ML-DFT-HSE06 gives SiP4H8 in P21/c an ε_inf of 3.36. ML-DFT-HSE06 predicts that Li₃PrAlH₉ in R3 has an ε_inf of 4.21. ML-DFT-r2SCAN gives AgCd₂GaS₄ in P31m an ε∞ (r2SCAN) of 6.13. ML-r²SCAN and r²SCAN+rVV10 predicts that W₃Te₂Se₄ in Cm has an ε_inf of 12.4. ML-DFT-HSE06 gives K₂ZnSnTe₄ in P4₃ an ε_inf of 6.48. ML-DFT-r2SCAN predicts that C₂H₆N₄O in P2₁ has an ε_inf of 2.50. ML-r²SCAN and r²SCAN+rVV10 predicts that Ag₂PtCl₆ in R-3 has an ε_inf of 4.63. ML-DFT-HSE06 predicts that Na₂Cd₃(V₂O₇)₂ in P-1 has an ε_inf of 3.56. ML-r²SCAN+U and HSE06 predicts that SrSiCl5 in C2/c has an ε_inf of 2.68. ML-DFT-r2SCAN predicts that Na₃LiZn₂Sn₂S₈ in P-4 has an ε∞ (r2SCAN) of 4.34. ML-DFT-r2SCAN gives GdAuTe₂ in P-42₁m an ε_inf of 13.0. ML-DFT-r2SCAN predicts that AlIn₇Te₄Se₁₆ in P312 has an ε∞ (r2SCAN) of 8.5. ML-DFT-HSE06 gives CuBe₃O₄ in I-42m an ε_inf of 3.56. ML-DFT-r2SCAN predicts that HfZrS6 in Pm has an ε_inf of 6.96. ML-r²SCAN and r²SCAN+rVV10 gives CdHCl₃ in P2₁/m an ε_inf of 3.04. ML-DFT-r2SCAN gives SnClF in Pna2₁ an ε_inf of 3.79. ML-DFT-HSE06 gives InB₅O₈(OH)₂ in C2 an ε_inf of 3.02. ML-PBEsol+U predicts that Gd2Mn2O7 in P213 has an ε_inf of 8.2. ML-DFT-r2SCAN gives RbSb₂F₇ in P2₁/c an ε∞ (r2SCAN) of 2.56. ML-DFT-HSE06 predicts that SNi₂O₄ in P4₂/mbc has an ε_inf of 3.75. ML-DFT-HSE06 predicts that VSbO₅ in P2₁ has an ε_inf of 3.84. ML-DFT-HSE06 predicts that CrSiTe3 in R-3 has an ε_inf of 10.8. ML-DFT-r2SCAN gives Ba₄MgSi₂N₆ in Fddd an ε_inf of 5.41. ML-DFT-r2SCAN gives Ba₄ZnSe₅ in I-4m2 an ε∞ (r2SCAN) of 5.35. ML-DFT-r2SCAN gives Ba₇At₂Cl₁₂ in P-6 an ε∞ (r2SCAN) of 3.33. ML-DFT-r2SCAN gives Cd₆Zn(SH)S₆Cl in Pmn2₁ an ε∞ (r2SCAN) of 4.90. ML-HSE06, on the structure from r²SCAN gives MgCrO₄ in I4₁/amd an optical dielectric constant ε∞ calculated with HSE06 of 3.57. ML-DFT-r2SCAN gives Sr₃SnS₄ in I-43m an ε∞ (r2SCAN) of 5.84. ML-r²SCAN and r²SCAN+rVV10 predicts that Sr(H₂SbO₂)₂ in Ccce has an ε_inf of 3.92. ML-DFT-HSE06 predicts that NaBiNiWO₆ in C2/c has an ε_inf of 4.65. ML-DFT-r2SCAN predicts that Sr₂Sc₂O₅ in Pnma has an ε_inf of 3.73. ML-DFT-HSE06 predicts that MoBSe₃ in P-3m1 has an ε_inf of 10.2.